This document contains no calculations or measurements, only machine-learned estimates of what each named method would give. Some random noise has been added.

Using ML-estimated HSE06, we find that the pair stabilization energy (energy saved by combining two neutral defects into a neutral complex) for F at a site normally held by O paired with Cd substituting for Zr at nearest-neighbour distance in monoclinic ZrO2 is 5.1 eV.
For the nearest-neighbour configuration of vanadium occupying one Cu site and interstitial O in Cu2O (Pn-3m), the binding energy (separated minus paired, all defects neutral) at the ML-estimated HSE06 level of theory is 3.0 eV.
The relaxed adhesion energy (work per area to split the interface, minimized over which surface keeps the impurity) for the Rh(001)/ZnGa2O4(001) (spinel structure) boundary decorated with Cl at a dose of 8.7e14 cm^-2 (remark: this method failed a lab check: a work of adhesion's change between two substrates), according to ML-estimated r2SCAN+rVV10, is 0.6 J/m2.
The ML-estimated r2SCAN result for the work of adhesion (energy per area to part the interface into relaxed surfaces, leaving the impurity where the energy is lower) of Pt(111) bonded to corundum-type Al2O3(0001) with Cl at 0.62 monolayer coverage in between (remark: not checked against measurements) is 0.5 J/m2.
ML-estimated r2SCAN | an interstitial Co atom located at the Si(110)/Na boundary (remark: an idealized interface) | segregation energy (energy change on moving the dopant from inside the semiconductor to its most stable interface site) | -1.54 eV
Density functional theory with ML-estimated HSE06 puts the interstitial detachment energy (cost of moving the added interstitial far from the cluster, all species neutral) for an interstitial Ni atom attached to the P4V complex in silicon at 3.0 eV.
ML-estimated r2SCAN relaxed interfacial work of separation for Co(0001) on Li3PO4(110) (lithiophosphate structure) with a sheet density of 6.5e14 O atoms per cm² trapped beneath the film (remark: not checked against measurements): 0.5 J/m².
Question: For Ni at an interstitial site and the Sc-on-Zr substitution in adjacent positions in the monoclinic ZrO2 lattice, what is the pair dissociation energy (energy needed to split the neutral pair into isolated neutral defects) in ML-estimated HSE06? Answer: 4.60 eV.
For H at an interstitial site immediately neighbouring the Ag-on-W substitution in bulk 2H-WSe2, the pair binding energy (energy of the isolated neutral defects minus that of the neutral pair) expected from ML-estimated HSE06 is 1.15 eV.
Turning to the Ni_i defect with Mg substituting for La as its nearest neighbour in rhombohedral LaAlO3 (remark: all defects neutral), the ML-estimated HSE06 defect-defect binding energy amounts to 5.51 eV.
The value we adopt for the ML-estimated r2SCAN interfacial work of separation of the interface between Cd(0001) and β-gallia-type Al2O3(100) containing F at 10.2 atoms per nm² (remark: not checked against measurements) is about 0.9 J/m2.
Going by ML-estimated r2SCAN, the dopant segregation energy for a single Fe interstitial at the buried interface of amorphous La2O3-covered Ge(001) (remark: an idealized interface; a learned potential made the glass) should be -1.3 eV.
With the ML-estimated HSE06 functional, the pairwise binding energy for a single Zn interstitial as a nearest neighbour of a vacancy on the In sublattice in In0.5Ga0.5As, with In and Ga in alternate (001) planes (the real alloy is mostly random) (remark: all defects neutral) works out to 3.6 eV.
The entry for TiAl(101) on polar orthorhombic hafnia-type HfO2(110) with 1/3 ML of S between them (remark: this method failed a lab check: a work of adhesion's change between two substrates) records the ML-estimated r2SCAN+rVV10 interfacial work of separation as about 0.86 J/m2.
In ML-estimated HSE06, the binding energy (separated minus paired, all defects neutral) associated with a pair of adjacent defects in InGaZnO4 (P2/m) comprising W substituting for Zn and a single Zr atom replacing Ga is -0.2 eV.
With exchange and correlation described by ML-estimated r2SCAN, the bulk-to-interface segregation energy for the Cu_i defect where TiSi meets SiGe(001) (remark: an idealized interface) is about -2.2 eV.
